Estimated by a model fitted to DFT

Migration of the Ru_Si–Va_Si pair in 4H-SiC (4+ charge state) was studied in surrogate HSE06 hybrid DFT, where its migration barrier equals 5.63 eV.